Surrogate-model predictions

Compound & Functional & Remark & Result \\
\hline
V(110)/CoSi$_{2}$(111) & surrogate r²SCAN+rVV10 & this method has passed no lab check, and failed one on pairs that react & separation work 4.63 J/m² \\
cubic perovskite RbCaF$_{3}$(100) covered by cubic Ge(100) & surrogate r²SCAN+rVV10 & - & ideal work of separation (W$_{sep}$) 0.43 J/m² \\
hexagonal CdS(10$\bar{1}$0) covered by hexagonal Cd(10$\bar{1}$0) & surrogate r²SCAN+rVV10 & this method failed a lab check: work of separation & ideal work of separation (W$_{sep}$) 0.63 J/m² \\
zinc-blende BN(110) covered by chalcopyrite CuAlTe$_{2}$(110) & surrogate r²SCAN+rVV10 & - & ideal work of separation (W$_{sep}$) 0.33 J/m² \\
bct In(110) covered by antifluorite Rh$_{2}$P(110) & surrogate r²SCAN+rVV10 & - & ideal work of separation (W$_{sep}$) 2.53 J/m² \\
P-3m1 TiTe2(0001) on Fm-3m ScN(100) & surrogate r²SCAN+rVV10 & this method failed a lab check: work of separation & ideal work of separation (W$_{sep}$) 0.65 J/m² \\
hexagonal GaN(10$\bar{1}$0) covered by β-Zr$_{2}$N$_{2}$S(0001) & surrogate r²SCAN+rVV10 & - & ideal work of separation (W$_{sep}$) 1.44 J/m² \\
cubic Ar(110) covered by orthorhombic ZnCl$_{2}$(010) & surrogate r²SCAN+rVV10 & - & ideal work of separation (W$_{sep}$) 0.13 J/m² \\
NiAs-type RhTe(10$\bar{1}$1) covered by orthorhombic HfTe$_{5}$(010) & surrogate r²SCAN+rVV10 & - & ideal work of separation (W$_{sep}$) 0.87 J/m² \\
tetragonal SrWO$_{4}$(001) covered by cubic ScS(100) & surrogate r²SCAN+rVV10 & this method failed a lab check: work of separation & ideal work of separation (W$_{sep}$) 1.21 J/m² \\
AlB2-type YbSi$_{2}$(10$\bar{1}$1) covered by full-Heusler Co$_{2}$MnGe(110) & surrogate r²SCAN+rVV10 & - & ideal work of separation (W$_{sep}$) 2.96 J/m² \\
La(001)/LiF(001) & surrogate r²SCAN+rVV10 & this method failed a lab check: a work of adhesion's change between two substrates & separation work 0.28 J/m² \\
Ima2 Ba2In2O5(100) on F-43m SiC(100) & surrogate r²SCAN+rVV10 & - & ideal work of separation (W$_{sep}$) 3.96 J/m² \\
cubic LaZn(110) covered by hexagonal ScB$_{2}$(10$\bar{1}$1) & surrogate r²SCAN+rVV10 & - & ideal work of separation (W$_{sep}$) 2.48 J/m² \\
Be(0001)/MoO$_{3}$(100) & surrogate r²SCAN+rVV10 & this method failed a lab check: a work of adhesion's change between two substrates & separation work 2.58 J/m² \\
tetragonal K$_{2}$HgO$_{2}$(001) covered by rhombohedral CdCl$_{2}$(0001) & surrogate r²SCAN+rVV10 & - & ideal work of separation (W$_{sep}$) 0.19 J/m² \\
Pa-3 PdAs2(100) on Fm-3m Pt(100) & surrogate r²SCAN+rVV10 & - & ideal work of separation (W$_{sep}$) 3.22 J/m² \\
tetragonal TlSe(100) covered by CuAu-I-type MnPt(110) & surrogate r²SCAN+rVV10 & this method failed a lab check: work of separation & ideal work of separation (W$_{sep}$) 1.62 J/m² \\
hexagonal C(0001) covered by cubic SrPd$_{2}$(111) & surrogate r²SCAN+rVV10 & - & ideal work of separation (W$_{sep}$) 0.85 J/m² \\
tetragonal CaO$_{2}$(001) covered by cubic Ni$_{3}$Ge(100) & surrogate r²SCAN+rVV10 & this method failed a lab check: work of separation & ideal work of separation (W$_{sep}$) 4.21 J/m² \\
P63/mmc Ti2GaN(0001) on Pm-3m FeRh(110) & surrogate r²SCAN+rVV10 & - & ideal work of separation (W$_{sep}$) 4.59 J/m² \\
tetragonal Ni$_{2}$B(110) covered by orthorhombic ScSi(010) & surrogate r²SCAN+rVV10 & - & ideal work of separation (W$_{sep}$) 3.84 J/m² \\
cubic AlP(111)A covered by hexagonal Pt$_{2}$Si$_{3}$(0001) & surrogate r²SCAN+rVV10 & this method failed a lab check: work of separation & ideal work of separation (W$_{sep}$) 2.09 J/m² \\
full-Heusler Co$_{2}$FeSi(111) covered by hexagonal YSi$_{2}$(11$\bar{2}$0) & surrogate r²SCAN+rVV10 & - & ideal work of separation (W$_{sep}$) 4.1 J/m² \\
Cmcm AgCuS(010) on P63/mmc MoS2(0001) & surrogate r²SCAN+rVV10 & - & ideal work of separation (W$_{sep}$) 0.27 J/m² \\
tetragonal Nb$_{5}$Ge$_{3}$(211) covered by tetragonal CoPt(001) & surrogate r²SCAN+rVV10 & - & ideal work of separation (W$_{sep}$) 4.52 J/m² \\
α-Ti$_{3}$SiC$_{2}$(0001) covered by cubic YB$_{12}$(100) & surrogate r²SCAN+rVV10 & - & ideal work of separation (W$_{sep}$) 5.15 J/m² \\
P21/c La2Si2O7(011) on P63/mmc MoS2(0001) & surrogate r²SCAN+rVV10 & - & ideal work of separation (W$_{sep}$) 0.32 J/m² \\
Pm-3m ScAl3(110) on Im-3m Li(100) & surrogate r²SCAN+rVV10 & - & ideal work of separation (W$_{sep}$) 1.65 J/m² \\
tetragonal Ta$_{3}$B$_{2}$(110) covered by rutile-type IrO$_{2}$(100) & surrogate r²SCAN+rVV10 & - & ideal work of separation (W$_{sep}$) 5.78 J/m² \\
L12 Ni$_{3}$Si(111) covered by full-Heusler Co$_{2}$MnSn(111) & surrogate r²SCAN+rVV10 & - & ideal work of separation (W$_{sep}$) 4.06 J/m² \\
P6/mmm YSi2(10-10) on I-42m V3S(100) & surrogate r²SCAN+rVV10 & - & ideal work of separation (W$_{sep}$) 3.03 J/m² \\